Compound & Space group & Case & Functional & Remark & Result \\
\hline
Ce$_{3}$Nb$_{2}$Ir & Cmmm & - & ML-r2SCAN meta-GGA & - & optical dielectric constant (real part, 633 nm) -6.0 \\
SrTeSe2 & Pm & Cl on Se's site, in the growth that favours it most & ML-r2SCAN+rVV10 with HSE06 band edges & further charges may be stable & formation energy in the +1 charge state with the Fermi level at the valence band maximum 0.26 eV \\
Ac$_{2}$GeO$_{5}$ (1 0 2) surface & Pnma & from the bulk band edges & ML-HSE06 hybrid DFT & - & electron affinity (EA) 1.38 eV \\
Hf9TiFe2TcC4 & P1 & - & ML-r2SCAN meta-GGA & - & volumetric mass density 12.0 g cm⁻³ \\